{"compound": "glassy Ga₁₃As₂₅S₆₂", "method": "ML-HSE06", "remark": "a learned potential made the glass", "estimated band gap excluding tail states [eV]": 2.43}
{"compound": "a-Si26.8Al5.4Ta1.7O66", "method": "ML-HSE06", "remark": "a learned potential made the glass", "estimated energy gap including band tails [eV]": 5.59}
{"compound": "a-Ti26.6Ga9.8O54.6N8.9", "method": "ML-r2SCAN", "remark": "a learned potential made the glass", "estimated energy gap including band tails [eV]": 2.37}
{"compound": "a-SiTe (atomic ratio Si:Te = 24:76)", "method": "ML-HSE06", "remark": "a learned potential made the glass", "estimated band gap excluding tail states [eV]": 1.63}
{"compound": "amorphous Si54Ta24Sr22 oxide", "method": "ML-HSE06", "remark": "a learned potential made the glass", "estimated energy gap including band tails [eV]": 5.15}
{"compound": "a-Ge27.9Y4.9Mg2.1O65.2", "method": "ML-HSE06", "remark": "a learned potential made the glass", "estimated energy gap including band tails [eV]": 4.66}
{"compound": "a-GaGeTeSe (atomic ratio Ga:Ge:Te:Se = 14:29:3:54)", "method": "ML-r²SCAN+D3", "remark": "a learned potential made the glass", "estimated band gap excluding tail states [eV]": 1.65}
{"compound": "glassy (SiO₂)₀.₅₈₂(Y₂O₃)₀.₂₇₇(Al₂O₃)₀.₁₄₂", "method": "ML-r2SCAN", "remark": "a learned potential made the glass", "estimated energy gap including band tails [eV]": 4.60}